The following values are all machine-learning estimates of the named functional's results, rather than calculations or measurements. Some random noise has been added.

The short answer is that the ML-predicted r2SCAN meta-GGA interfacial segregation energy for boron on the Si sublattice placed at the Fe$_{3}$Si-on-Si(111) interface (remark: an idealized interface) is about -0.39 eV.
Here the binding energy (positive if they attract) (between neutral defects) for the Nb_W–Mg_W pair in 2H-WSe2 (P6_3/mmc, no. 194) is given by ML-predicted HSE06 hybrid DFT as 0.41 eV.
According to ML-predicted r2SCAN meta-GGA, the segregation energy (dopant energy at the best interface site minus that inside the semiconductor) for an interstitial tantalum atom at the plane of contact between ZrSi and Ge(110) (remark: an idealized interface) equals -3.6 eV.
The short answer is that the ML-predicted HSE06 hybrid DFT binding energy (positive if they attract) (between neutral defects) for the F-F pair (Fᵢ–F_O) in α-quartz germania (P3₁21) is 3.7 eV.
Modelling the (Hf_i–Ga_Sn) defect complex in α-tin monoxide (P4/nmm) with ML-predicted HSE06 hybrid DFT, one finds that the pairing energy (energy cost of separating the pair) for neutral defects is 1.6 eV.
Result for the Au_i defect where Eu meets Si(001) (remark: an idealized interface), ML-predicted r2SCAN meta-GGA level, minimum segregation energy (interface minus semiconductor interior, at the most favourable site): about -6.7 eV.
Going by ML-predicted r2SCAN meta-GGA, the interfacial segregation energy for the NbPt$_{2}$/SiGe(110) heterointerface hosting a substitutional phosphorus atom (remark: an idealized interface) should be -1.29 eV.
Turning to an interface between Lu$_{3}$Si$_{5}$ and Si(111) containing an interstitial scandium atom (remark: an idealized interface), the ML-predicted r2SCAN meta-GGA segregation energy per dopant atom amounts to -0.4 eV.
